Estimates for ideal, clean interfaces

At the ML-predicted r2SCAN+rVV10 level, the 1T-PtTe$_2$(0001)/cubic GaP(111)B interface (remark: this method failed a lab check: work of separation) shows a W$_{sep}$ of 0.52 J m-2. According to ML-predicted r2SCAN+rVV10, the L21 Co$_2$FeAl(110)/cubic V$_3$Sb(110) interface has a W$_{sep}$ of 5.02 J m-2. According to ML-predicted r2SCAN+rVV10, the cubic TiW(110) [bcc (110)]/orthorhombic BaAg$_2$(112) interface has a W$_{sep}$ of 2.21 J m-2. According to ML-predicted r2SCAN+rVV10, the cubic ZrN(100)/orthorhombic KO(111) interface (remark: this method failed a lab check: work of separation) has a W$_{sep}$ of 0.38 J m-2. At the ML-predicted r2SCAN+rVV10 level, the orthorhombic MgGeN$_2$(010)/tetragonal ZnGa$_2$S$_4$(100) interface shows a W$_{sep}$ of 0.86 J m-2. At the ML-predicted r2SCAN+rVV10 level, the hexagonal WN(10$\bar{1}$0)/tetragonal NbAs(103) interface shows a W$_{sep}$ of 1 J m-2. At the ML-predicted r2SCAN+rVV10 level, the orthorhombic MoP$_2$(010)/antifluorite Ir$_2$P(111) interface shows a W$_{sep}$ of 2.49 J m-2. According to ML-predicted r2SCAN+rVV10, the orthorhombic Pd$_3$S(001)/cubic Sc$_3$InN(100) interface has a W$_{sep}$ of 3.36 J m-2.